1. Sr2PtIrN2 (space group P3): ML-r2SCAN rigidity modulus 47 GPa
2. TiFePd6 (space group Cmce): ML-r2SCAN rigidity modulus 71 GPa
3. RaSmCdPSe2 (space group Cmcm): ML-r2SCAN rigidity modulus 27 GPa
4. Sr2SeF2 (space group I4/mmm): ML-r2SCAN+rVV10 rigidity modulus 31 GPa